Task: estimate the ML-r²SCAN result for AlGaIrCa in C2/m.
Answer: D_calc 6.96 g/cm^3

Task: estimate the ML-r²SCAN result for Hf₄La₃RbSb₂Te₂O₂₄ in P1.
Answer: D_calc 6.75 g/cm^3